## YTi3N5 (Cmcm)
ML-r2SCAN results
incompressibility: 236 GPa

## Sr6FeO8 (Fm-3m), point defect O_i
ML-HSE06 results
remark: further charges may be stable
E(+1/0) - E_VBM: 0.61 eV

## MgLa on SiGe(110)
ML-r2SCAN with HSE06 band edges results
remark: this method failed a lab check
electron Schottky barrier: 0.67 eV

## two-layer TaS2Br2 slab
ML-r2SCAN+rVV10 results
remark: this method failed a lab check
work of separation W_sep: 0.224 J/m²

## CaZrGe2 (Pnma)
ML-r2SCAN results
ħω_p: 2.42 eV

## Y7Co4Si2AgSn6Pt (P3m1)
ML-r2SCAN results
predicted electronic band gap: 0.00 eV

## Si0.34375Ge0.65625/In0.3125Ga0.6875P on GaAs(001)
ML-HSE06 + spin-orbit coupling results
remark: this method failed a lab check
E_c(In0.3125Ga0.6875P) - E_c(Si0.34375Ge0.65625): 0.32 eV

## Fm-3m Au(111) on Pnnm FeAs2(101)
ML-r2SCAN+rVV10 with HSE06 band edges results
remark: this method failed a lab check
electron Schottky barrier: 0.76 eV

## V2B3 on AlGaN2(0001)
ML-r2SCAN with HSE06 band edges results
remark: this method failed a lab check
electron Schottky barrier: 1.98 eV

## crystalline NiW gate on a-HfO2, interfacial oxygen 4.5 nm⁻²
ML-r2SCAN results
remark: a learned potential made the glass; this method failed a lab check
EWF: 4.56 eV

## AgAl3As2Se2 (P-4m2), point defect Mg_Al
ML-DD-RSH-CAM results
remark: further charges may be stable
E(0/−1) - E_VBM: 0.22 eV

## Al7Fe3Bi2B3Rh4 (P4/mmm), (1 0 2) surface plane
ML-RPBE results
C adsorption energy (RPBE): 2.33 eV

## U8VW2Tc (Imm2), (0 1 2) surface plane
ML-r2SCAN+rVV10 results
E_surf: 2.70 J/m²

## Ca2LaSbO6 (P2_1/c), (2 2 -1) surface plane, from the bulk band edges
ML-HSE06 results
ionisation energy: 6.65 eV

## Lu4VSnSbO11 (R-3m)
ML-r2SCAN+U results
conduction-band effective mass: 4.0 mₑ

## ZrGa8B6PbO24 (R-3)
ML-r2SCAN results
isotopically pure average lattice thermal conductivity at 300 K (r2SCAN, BTE): 3.3 W/mK

## TaNb6PdSe (P4/nmm)
ML-r2SCAN results
modulus of rigidity: 41.4 GPa

## TiPd2Cu (P2/m)
ML-r2SCAN results
predicted electronic band gap: 0.00 eV

## iridium (P6_3/mmc), dilute Mn solute
ML-r2SCAN results
heat of solution ΔH_sol from the pure element: -0.92 eV

## Ca3Zr2Np2O12 (P-1)
ML-r2SCAN results
high-frequency dielectric constant ε_∞: 4.81

## film of TaB on Ge (110)
ML-r2SCAN results
interfacial energy: 1.82 J/m²

## Sc11Mg9Zn4 (Cmmm)
ML-r2SCAN results
E_f: -0.14 eV/atom

## amorphous Sn-O-N (N/(N+O) = 0.28)
ML-r2SCAN+rVV10 results
remark: a learned potential made the glass
ΔE_form: -1.25 eV/atom

## Cd4SbP3 (Pc), P and Cd on each other's sites, charge: 0
ML-r2SCAN+rVV10 results
E_f (close antisite pair): 2.22 eV

## LaPd2SbAs (P4/nmm), (0 0 1) surface plane
an ML model of the study of adsorption in HSE06+D4 (starting from r2SCAN's structures) results
HSE06-D4 adsorption energy of H2O: -0.69 eV

## ZrMn3Si8B48 (Pm), neutral point defect Vac_Si, Si-rich
ML-r2SCAN results
formation enthalpy: 1.61 eV

## CuZn2InS4 (I-42m), (001) surface, from the bulk band edges
ML-r2SCAN results
ionisation energy: 4.98 eV

## Sb3PTe6 (P21/m), neutral Te vacancy, Te-rich
ML-r2SCAN+rVV10 results
formation enthalpy: 0.67 eV

## amorphous Si47Zr42Y11 oxide
ML-r2SCAN with HSE06's shift results
remark: a learned potential made the glass; this method failed a lab check
predicted Tauc band gap: 5.62 eV

## K3Y3SnSe8 (C2/c)
ML-r2SCAN+rVV10 results
E_f: -1.69 eV/atom

## YCa (Pm-3m)
ML-r2SCAN, quasi-harmonic to first order results
r²SCAN orientation-averaged coefficient of linear thermal expansion at 300 K: 14.3 ×10⁻⁶ K⁻¹

## Zr6N3Se2 (Immm)
ML-r2SCAN results
electron-phonon resistivity at 300 K: 65 μΩ·cm